Estimates for ideal, clean interfaces

compound & functional & remark & work of separation [J/m²] \\
\hline
CoSi(100) on a BAsO$_{4}$(100) substrate & estimated r2SCAN+rVV10 & this method failed a lab check: work of separation & 0.6 \\
P63/m Nb3Se4(10-10) on Fm-3m ZrN(100) & estimated r2SCAN+rVV10 & - & 1.59 \\
Hf(0001) on a CaCd$_{2}$Sb$_{2}$(01$\bar{1}$1) substrate & estimated r2SCAN+rVV10 & this method failed a lab check: work of separation & 2.01 \\
CuAl(001) on a Re(10$\bar{1}$0) substrate & estimated r2SCAN+rVV10 & - & 4.16 \\